| crystal | space group | functional | enthalpy of formation [eV per atom] |
|---|---|---|---|
| Hf₅Mg | P6̄m2, #187 | ML-r²SCAN | 0.1 |
| Pt₇Co₈Fe₆Li₃ | Cccm, #66 | ML-r²SCAN | -0.2 |
| AlCuGd | P6̄2m, #189 | ML-r²SCAN | -0.4 |
| CaPO₃ | P2₁/c, #14 | ML-r²SCAN | -2.8 |